crystal	symmetry	method	volume scaling exponent of the magnetic moment
Y₃MnP₅	P6₃/mcm, hexagonal	ML-r2SCAN+rVV10	0.8
Sr₃Ga₃Fe₃BiRh₂	P-3m1, trigonal	ML-r2SCAN meta-GGA	0.4
AlCr₅S₈	F-43m, cubic	ML-r2SCAN meta-GGA	0.4
CaIrP	P4/nmm, tetragonal	ML-r2SCAN+rVV10	0.3
Sr₈CuZn₂	C2/m, monoclinic	ML-r2SCAN meta-GGA	0.3
Ba₃Cu₂RuO₉	C2/m, monoclinic	ML-r2SCAN+U	0.4
Mn₂Zn₂Fe₁₁Pt₃Rh₆	P1, triclinic	ML-r2SCAN meta-GGA	0.4
GaCrO3	C2/c	ML-r2SCAN+U	0.2
Fe2SrBe3	P4/mmm	ML-r2SCAN meta-GGA	0.6
BaCo2O4	P21/m	ML-r2SCAN+U	0.6
Ca₃Mn₂WO₉	P2₁/c, monoclinic	ML-r2SCAN+U	0.3
Cs₃KYb₃EuS₈	P-1, triclinic	ML-r2SCAN+rVV10	0.1
Zn₃Co₂	C2/m, monoclinic	ML-r2SCAN meta-GGA	0.9
Hf₂CrSi₂	P-42m, tetragonal	ML-r2SCAN meta-GGA	2.0
KCr2O6	P-1	ML-r2SCAN+U	0.0
SnRu₅(PO₄)₆	P1, triclinic	ML-r2SCAN+U	0.2
TiCr₃	R-3m, rhombohedral	ML-r2SCAN meta-GGA	3.3
SnPd₂Ni	P4/mmm, tetragonal	ML-r2SCAN meta-GGA	5.0
Si₃H₃MnNaO₆	P2₁3, cubic	ML-r2SCAN+U+rVV10	0.0
BaCu4TiO(VO4)4	P4212	ML-r2SCAN meta-GGA	0.1
Sr6ThZn3Ni2	P2/m	ML-r2SCAN meta-GGA	1.1
cobaltous bromide (CoBr₂)	C2/m, monoclinic	ML-r2SCAN+U+rVV10	0.0
Y₂ZrCu₆	P6/mmm, hexagonal	ML-r2SCAN meta-GGA	1.8